# Approximate values from a learned model for possibly hypothetical materials (not simulated directly)

When Ba3AsP (#14) (at a temperature of 300 K) is calculated with ML-r2SCAN+rVV10, the κL at 100 nm grain size is 0.70 W m-1 K-1.
When BaGaSbF (#129) is calculated with ML-r2SCAN+rVV10, the volume per atom is 25.0 Å^3/atom.
We ran ML-r2SCAN+rVV10 on BaInAs (#12) and found that its ρλ along the worst axis is 222 ×10⁻¹⁶ Ω m².
When LaIrZn (#62) is calculated with ML-r²SCAN, the ε2 at 633 nm is 23.0.
When Ti6AlAs2 (#189) is calculated with ML-r²SCAN, the square root of the mean-square Fermi velocity is 2.66 ×10⁵ m/s.
We ran ML-r2SCAN with spin–orbit coupling on PaSnI6 (#12) and found that its linear spin-splitting coefficient of the conduction band is 0.0000 eV Å.
When TaNb3Ir5Ga (P2/m) is calculated with ML-r²SCAN, the volume-normalized absorption cross section of a small nanosphere in water (700–1350 nm) is 5.82 μm²/μm³.
We ran ML-r²SCAN on barium metavanadate (#21) and found that its highest infrared-active longitudinal optical mode frequency is 1027 cm-1.
When Al8V2Cu3O17 (#2) is calculated with ML-r2SCAN+U, the predicted aV (lowest direct gap) is -0.13 eV.
When 94.2Al2O3·5.8HfO2 glass is calculated with ML-r2SCAN with HSE06's shift (remark: a learned potential made the glass; this method failed a lab check), the refractive index at 633 nm is 1.690.
When NiSiF6 (R3) is calculated with ML-r2SCAN+U, the spin wave (SW) bandwidth WSW is 0.58 meV.
When NaBa2IO6 (#225) is calculated with ML-r²SCAN, the ν of the strongest IR band is 585 cm-1.